Estimated by a model fitted to DFT

At the ML-predicted r²SCAN+rVV10 level, P-62m Pd2Si(10-10) covered by I4/mmm VNi3(101) shows a separation work of 4.46 J/m^2.
According to ML-predicted r²SCAN+rVV10, Fm-3m ScS(100) covered by R-3m Bi3Se4(0001) has a separation work of 0.94 J/m^2.
At the ML-predicted r²SCAN+rVV10 level, a film of Ga(010) on TiO2(001) (anatase structure) (remark: this method failed a lab check: a work of adhesion's change between two substrates) shows an ideal work of separation (W_sep) of 0.7 J/m^2.
At the ML-predicted r²SCAN+rVV10 level, Pm-3m BaZrO3(110) covered by Pnma TiSi(110) (remark: this method failed a lab check: work of separation) shows a separation work of 1.85 J/m^2.
At the ML-predicted r²SCAN+rVV10 level, P6/mmm YB2(10-11) covered by Pm-3n Nb3Pt(100) shows a separation work of 3.62 J/m^2.
At the ML-predicted r²SCAN+rVV10 level, Pm-3m Pd3Sn(100) covered by P63/mmc Cr2AlC(0001) shows a separation work of 4.84 J/m^2.
According to ML-predicted r²SCAN+rVV10, Fm-3m K2PtCl6(110) covered by Cmcm YGe3(010) (remark: this method failed a lab check: work of separation) has a separation work of 2.16 J/m^2.
According to ML-predicted r²SCAN+rVV10, I4/mmm SrGa4(103) covered by Pnma IrSi(011) has a separation work of 2.18 J/m^2.
According to ML-predicted r²SCAN+rVV10, Pmmn CuTe(001) on Pnma SrY2O4(101) (remark: this method failed a lab check: work of separation) has a separation work of 0.29 J/m^2.
At the ML-predicted r²SCAN+rVV10 level, Ibam Ba2ZnBi2(110) covered by P63/mmc Be(0001) (remark: this method failed a lab check: work of separation) shows a separation work of 0.93 J/m^2.
According to ML-predicted r²SCAN+rVV10, a film of Ba(110) on Ti-terminated Ti2AlN(0001) (211 MAX type) (remark: this method has passed no lab check, and failed one on pairs that react) has an ideal work of separation (W_sep) of 2.02 J/m^2.
At the ML-predicted r²SCAN+rVV10 level, I-4 ZnGa2Te4(100) covered by Fm-3m SrS(100) shows a separation work of 0.31 J/m^2.
At the ML-predicted r²SCAN+rVV10 level, R-3m Ca2AsI(0001) covered by Fm-3m La(111) (remark: this method failed a lab check: work of separation) shows a separation work of 0.52 J/m^2.
According to ML-predicted r²SCAN+rVV10, a film of RuAl(110) on CeO2(110) (fluorite type) (remark: this method failed a lab check: a work of adhesion's change between two substrates) has an ideal work of separation (W_sep) of 2 J/m^2.
According to ML-predicted r²SCAN+rVV10, C2/m TiO(20-1) on Pnma Ir2Si(001) has a separation work of 3.39 J/m^2.
At the ML-predicted r²SCAN+rVV10 level, P4/mmm CoPt(001) covered by I4/mcm TiSb2(110) shows a separation work of 3.4 J/m^2.
According to ML-predicted r²SCAN+rVV10, P42/mnm NiF2(101) on P63/mmc WS2(0001) has a separation work of 0.29 J/m^2.
At the ML-predicted r²SCAN+rVV10 level, P6/mmm LaCu2(10-10) on Cmcm Hf3AlN(001) shows a separation work of 3.29 J/m^2.
According to ML-predicted r²SCAN+rVV10, Pm-3m Ti3AlN(110) on P63/mmc InGaO3(10-10) (remark: this method failed a lab check: work of separation) has a separation work of 3.29 J/m^2.
According to ML-predicted r²SCAN+rVV10, Fm-3m SrS(100) covered by P63/mmc Er(0001) (remark: this method failed a lab check: work of separation) has a separation work of 0.96 J/m^2.
According to ML-predicted r²SCAN+rVV10, P21212 Pd7Se4(100) covered by I4/mmm TiAl3(112) has a separation work of 3.11 J/m^2.
At the ML-predicted r²SCAN+rVV10 level, P-3m1 HfTe2(0001) covered by Pm-3m PrHg(110) shows a separation work of 1.04 J/m^2.
At the ML-predicted r²SCAN+rVV10 level, I4/mmm ZrAl3(001) covered by P63/mmc Lu(10-10) shows a separation work of 2.98 J/m^2.
According to ML-predicted r²SCAN+rVV10, I4/m Ti5Se4(100) covered by P42/mnm TaO2(100) has a separation work of 1.34 J/m^2.
According to ML-predicted r²SCAN+rVV10, R-3m PdCoO2(01-12) covered by C2/m Ti8Se3(001) has a separation work of 3.46 J/m^2.
According to ML-predicted r²SCAN+rVV10, P41212 Ti5Si4(100) on Im-3m Fe(111) has a separation work of 4.85 J/m^2.
According to ML-predicted r²SCAN+rVV10, I4/mmm MoSi2(001) covered by I41md TaP(101) has a separation work of 2.93 J/m^2.
According to ML-predicted r²SCAN+rVV10, Pnma Ru4Si3(010) on Pnnm Pd2B(101) has a separation work of 3.67 J/m^2.
According to ML-predicted r²SCAN+rVV10, F-43m ZnTe(110) on Fd-3m La2Hf2O7(110) has a separation work of 0.48 J/m^2.
According to ML-predicted r²SCAN+rVV10, I41/a SrMoO4(001) on Pm-3m Sr3BiN(110) has a separation work of 0.65 J/m^2.
According to ML-predicted r²SCAN+rVV10, Fd-3m NdPt2(110) covered by Im-3m W(110) has a separation work of 4.17 J/m^2.
According to ML-predicted r²SCAN+rVV10, P-3m1 Co2AlSi2(11-20) covered by P63/mmc Ru(0001) has a separation work of 4.31 J/m^2.